W$_2$LaBa$_2$N$_6$ (I4/mmm) | ML-r²SCAN | cohesive energy: 5.95 eV/atom
AlCuPd (Cmcm) | ML-r²SCAN | cohesive energy: 4.45 eV/atom
RuBi$_2$Ga$_2$Zr$_3$Hf (P$\bar{6}$2m) | ML-r²SCAN | cohesive energy: 4.95 eV/atom
C13H10Nb2N2O (C2/c) | ML-r2SCAN+rVV10 | cohesive energy: 5.53 eV/atom
Cu$_4$Nb$_4$RuAs$_4$ (I4/m) | ML-r²SCAN | cohesive energy: 4.93 eV/atom
Co$_2$FeGaTi$_2$ (Cm) | ML-r²SCAN | cohesive energy: 4.71 eV/atom
Zn$_2$La$_2$O (P4/mmm) | ML-r²SCAN | cohesive energy: 4.05 eV/atom
Zn$_4$Pt$_3$Ca$_2$Si (P$\bar{4}$m2) | ML-r²SCAN | cohesive energy: 3.88 eV/atom
Mo$_2$Rb$_2$O$_7$ (P2$_1$/c) | ML-r²SCAN | cohesive energy: 5.19 eV/atom
La3ZnO6 (Cmc21) | ML-r²SCAN | cohesive energy: 6.04 eV/atom
Zn$_2$Cu$_4$MgGe (P4/mmm) | ML-r²SCAN | cohesive energy: 3.04 eV/atom
GdBiSbV5O18 (P1) | ML-r²SCAN | cohesive energy: 5.63 eV/atom
PdCuZn$_2$Pr$_2$ (Pbam) | ML-r2SCAN+rVV10 | cohesive energy: 3.85 eV/atom
LaSc$_2$S (R$\bar{3}$m) | ML-r2SCAN+rVV10 | cohesive energy: 4.99 eV/atom
C$_2$PtInAl$_2$ (P4mm) | ML-r²SCAN | cohesive energy: 5.33 eV/atom
Pt$_2$SrCa$_5$ (I4/mcm) | ML-r²SCAN | cohesive energy: 3.52 eV/atom